Throughout this document, values are a machine-learned model's estimates of what the named functional would produce, not calculations or measurements. Some random noise has been added.

According to surrogate r2SCAN meta-GGA, the film-substrate work of separation (including relaxation, with the impurity remaining on the surface where it is more stable) for the Pb (001)/TaSi2 (11-21) interface after the addition of sulfur at a coverage of 1 ML (remark: not checked against measurements) equals 0.5 J/m².
With exchange and correlation described by surrogate r2SCAN meta-GGA, the dopant segregation energy (best interface site relative to the semiconductor interior, negative if the interface is preferred) for one zinc atom in an interstitial position sitting between the IrSi film and the Si (110) surface (remark: an idealized interface) is -1.6 eV.
Using surrogate HSE06 hybrid DFT, we find that the pairing energy (neutral pair from neutral constituents, positive means attraction) for Au on Si's site next to Y on Si's site in zinc-blende SiGe (F-43m, an ordered alloy) is about 0.68 eV.
Within the surrogate HSE06 hybrid DFT approximation, the association energy (neutral pair from neutral constituents, energy released on pairing) for a H–Sr defect pair (H_Ge–Sr_Ge) in diamond-cubic Ge takes the value about 2.7 eV.
The surrogate r2SCAN meta-GGA interfacial segregation energy (energy at the preferred interface site, taking the semiconductor interior as zero) for an extra niobium atom between lattice sites at an interface site in the TiPt3/Si (110) stack (remark: an idealized interface) is -2.3 eV.
